# Learned estimates of DFT results for real and hypothetical materials (not first-principles results)

- single-layer WSSe (S side down) supported on NiAl(110): ML-r2SCAN+rVV10 unrelaxed work of separation W_sep 0.65 J/m2
- monolayer phosphorene on Ga(010): ML-r2SCAN+rVV10 unrelaxed work of separation W_sep 1.14 J/m2
- single-layer GaTe supported on Ti(10-11): ML-r2SCAN+rVV10 unrelaxed work of separation W_sep 3.16 J/m2
- single-layer MoSi2N4 supported on NbSe2: ML-r2SCAN+rVV10 unrelaxed work of separation W_sep 0.30 J/m2